Predictions of a model fitted to DFT for possibly hypothetical materials.

| compound | theory | result |
|---|---|---|
| interface between Pt(001) and CaF$_{2}$(110) (fluorite structure) | ML-r2SCAN+rVV10 with HSE06 band edges | Φ$_{Bn}$ 5.38 eV |
| orthorhombic RuAs$_{2}$(010) with a tetragonal LaOF(001) overlayer | ML-r2SCAN+rVV10 with HSE06 band edges | valence band discontinuity ΔE$_{v}$ (positive if higher in LaOF) -2.27 eV |